Machine-learning estimates, not calculations

[estimated r²SCAN+rVV10] tetragonal YSi₂ (001) grown on As₂Te₃ (100) (remark: this method failed a lab check: work of separation): work of separation = 0.49 J/m²
[estimated r²SCAN+rVV10] Pm-3m TaIr3(100) on R-3m YOF(0001) (remark: this method failed a lab check: work of separation): work of separation = 0.74 J/m²
[estimated r²SCAN+rVV10] Bi₂OS₂ (001) grown on cubic CdSe (100): work of separation = 0.32 J/m²
[estimated r²SCAN+rVV10] Ti₆Ge₅ (010) grown on Fe₂B (001): work of separation = 3.95 J/m²
[estimated r²SCAN+rVV10] NbRh₃ (100) grown on Cu (110): work of separation = 3.73 J/m²
[estimated r²SCAN+rVV10] Zr (0001) on a B-terminated HfB₂ (0001) substrate (remark: this method has passed no lab check, and failed one on pairs that react): work of separation = 7.8 J/m²
[estimated r²SCAN+rVV10] Sr (001) on a Pb-terminated PbTiO₃ (100) substrate (remark: this method failed a lab check: a work of adhesion's change between two substrates): work of separation = 0.97 J/m²
[estimated r²SCAN+rVV10] SrHg (110) grown on KInTe₂ (211) (remark: this method failed a lab check: work of separation): work of separation = 0.94 J/m²
[estimated r²SCAN+rVV10] Al (111) on a KTaO₃ (110) substrate (remark: this method failed a lab check: a work of adhesion's change between two substrates): work of separation = 1.06 J/m²
[estimated r²SCAN+rVV10] R-3m LiPb(10-11) on Pbam Y4C5(110): work of separation = 1.33 J/m²
[estimated r²SCAN+rVV10] Co₂MnAl (100) grown on Bi₂Al₄O₉ (001) (remark: this method failed a lab check: work of separation): work of separation = 1.49 J/m²
[estimated r²SCAN+rVV10] Tl (0001) grown on CdTe (111)B (remark: this method failed a lab check: work of separation): work of separation = 0.65 J/m²
[estimated r²SCAN+rVV10] Ta₂Ni (211) grown on PtSn₂ (110): work of separation = 2.99 J/m²
[estimated r²SCAN+rVV10] Cmc21 Bi2SiO5(110) on R-3m NaScO2(0001): work of separation = 1.41 J/m²
[estimated r²SCAN+rVV10] In (110) grown on AgAlTe₂ (101) (remark: this method failed a lab check: work of separation): work of separation = 0.64 J/m²
[estimated r²SCAN+rVV10] Ta₂C (0001) grown on orthorhombic CsPbBr₃ (010) (remark: this method failed a lab check: work of separation): work of separation = 1.59 J/m²
[estimated r²SCAN+rVV10] TaSi₂ (10-10) grown on Ag₂MoO₄ (110) (remark: this method failed a lab check: work of separation): work of separation = 2.72 J/m²
[estimated r²SCAN+rVV10] TiB (101) grown on CuBr (110) (remark: this method failed a lab check: work of separation): work of separation = 2.48 J/m²
[estimated r²SCAN+rVV10] Cd(0001) on GaN(10−10) (wurtzite structure) (remark: this method failed its lab check): work of separation = 1 J/m²
[estimated r²SCAN+rVV10] NbAu₂ (10-11) grown on bcc W (110): work of separation = 4.77 J/m²
[estimated r²SCAN+rVV10] LaGaO₃ (110) grown on AlN (11-20): work of separation = 2.19 J/m²
[estimated r²SCAN+rVV10] ScSi (001) grown on MgNb₂O₆ (100) (remark: this method failed a lab check: work of separation): work of separation = 1.52 J/m²
[estimated r²SCAN+rVV10] Cmcm FeAl6(100) on Fm-3m ZrO2(110) (remark: this method failed a lab check: work of separation): work of separation = 2.01 J/m²
[estimated r²SCAN+rVV10] Pca21 ZrO2(110) on P-4m2 AlInAs2(100) [zincblende (110)]: work of separation = 1.21 J/m²